Estimated by a model fitted to DFT

cubic ZrW2 (111) deposited on hexagonal Hf (0001) by ML-r²SCAN+rVV10 => work of separation 6.11 J/m^2
cubic Cs (110) deposited on cubic LiBr (110) by ML-r²SCAN+rVV10 (remark: this method failed a lab check: work of separation) => work of separation 0.31 J/m^2
Pm-3m PrHg(110) on Fd-3m HfMo2(111) by ML-r²SCAN+rVV10 => work of separation 3.11 J/m^2
Fm-3m Co2MnSi(111) on Fm-3m PtSn2(111) by ML-r²SCAN+rVV10 => work of separation 2.69 J/m^2
In2O3 (11−20) (corundum structure) covered by Ir (001) by ML-r²SCAN+rVV10 (remark: this method failed a lab check: a work of adhesion's change between two substrates) => work of separation 2.09 J/m^2
TaN (11-20) (P-62m) deposited on TiSi2 (010) (Fddd) by ML-r²SCAN+rVV10 => work of separation 2.44 J/m^2
trigonal Ba3MgNb2O9 (0001) deposited on cubic CoAl2O4 (111) by ML-r²SCAN+rVV10 => work of separation 1.09 J/m^2
Au(001) on PdCoO2(01−12) (delafossite structure) by ML-r²SCAN+rVV10 (remark: this method has passed no lab check, and failed one on pairs that react) => work of separation 1.56 J/m^2
hexagonal AlB2 (0001) deposited on rhombohedral NaNO3 (0001) by ML-r²SCAN+rVV10 (remark: this method failed a lab check: work of separation) => work of separation 3.1 J/m^2
orthorhombic ZrTe5 (010) deposited on trigonal NiTe2 (0001) by ML-r²SCAN+rVV10 => work of separation 0.28 J/m^2
cubic TmN (100) deposited on rhombohedral RbLaO2 (10-14) by ML-r²SCAN+rVV10 => work of separation 0.68 J/m^2
P63/mmc AuSn(0001) on I4/m Zr5Te4(100) by ML-r²SCAN+rVV10 => work of separation 1.33 J/m^2
tetragonal NbIr (100) deposited on tetragonal Zr3Ge (100) by ML-r²SCAN+rVV10 => work of separation 5.12 J/m^2
hexagonal Cr2AlC (0001) deposited on monoclinic Cu2SiS3 (010) by ML-r²SCAN+rVV10 (remark: this method failed a lab check: work of separation) => work of separation 3.1 J/m^2
Pm-3m FeCo(110) on Pnma SrZrO3(010) by ML-r²SCAN+rVV10 (remark: this method failed a lab check: work of separation) => work of separation 1.51 J/m^2
cubic YPt3 (110) deposited on tetragonal Ti5Se4 (100) by ML-r²SCAN+rVV10 => work of separation 2.54 J/m^2
hexagonal MgB2 (0001) deposited on cubic YH2 (111) by ML-r²SCAN+rVV10 => work of separation 3.2 J/m^2
Al2O3 (11−20) (corundum structure) covered by Re (0001) by ML-r²SCAN+rVV10 (remark: this method failed a lab check: a work of adhesion's change between two substrates) => work of separation 1.59 J/m^2
VB (111) (CrB type) covered by Pb (001) by ML-r²SCAN+rVV10 (remark: this method has passed no lab check, and failed one on pairs that react) => work of separation 1.72 J/m^2
orthorhombic NbB (010) deposited on cubic Nb3Sn (100) by ML-r²SCAN+rVV10 => work of separation 4.3 J/m^2
Mo-terminated Mo3Si (001) (A15 type) covered by Ag (001) by ML-r²SCAN+rVV10 (remark: this method has passed no lab check, and failed one on pairs that react) => work of separation 2.41 J/m^2
Pm-3m CuAu3(111) on P63/mmc Zr(10-11) by ML-r²SCAN+rVV10 => work of separation 3.69 J/m^2
tetragonal HfH2 (101) deposited on hexagonal K3As (0001) by ML-r²SCAN+rVV10 (remark: this method failed a lab check: work of separation) => work of separation 0.45 J/m^2
I4/mmm La2BiO2(103) on P-62m SrAs(10-10) by ML-r²SCAN+rVV10 (remark: this method failed a lab check: work of separation) => work of separation 1.03 J/m^2